Estimated by a model fitted to DFT

With surrogate HSE06, we obtain for In on Zr's site next to Mg on Zr's site in m-ZrO2 (remark: shallow levels aren't counted) a ε(0/-1) − E_V of 1.01 eV. Calculations on the 1NN complex of an extra Fe atom between lattice sites with one Ba atom in place of a host Zn atom in crystalline InGaZnO4, with Ga and Zn ordered in rows with ML-estimated HSE06 (remark: shallow levels aren't counted) yield a (+3/+2) level measured from the valence band maximum of 0.77 eV. With estimated HSE06, we obtain for boron replacing an aluminum atom paired with yttrium at an aluminum site in alpha-Al2O3 [R-3c] (remark: shallow levels aren't counted) a thermodynamic charge transition level (+1/0) from the valence band of 1.08 eV. Calculations on the W_In substitutional defect paired with Ti occupying one In site at nearest-neighbour distance in bixbyite In2O3 with surrogate HSE06 (remark: shallow levels aren't counted) yield a ε(+4/+3) referenced to the valence band edge of 2.37 eV.